Output of a DFT surrogate for real and hypothetical materials.

At the ML-r2SCAN+rVV10 level, trigonal SiTe2(0001) grown on α-W(110) (remark: this method failed a lab check) shows a separation work of 2.45 J/m^2.
At the ML-DFT-r2SCAN level, the LiAlSiRh (012) surface in Pmm2, no. 25 shows an adsorption energy of CO calculated with the r²SCAN functional of -1.19 eV.